A fitted model's guesses for possibly hypothetical materials (not simulated directly)

The (10-1) surface of Ga5WAl3O15 in P21/m was studied in ML-DFT (r2SCAN), where its ionisation energy equals 7.25 eV.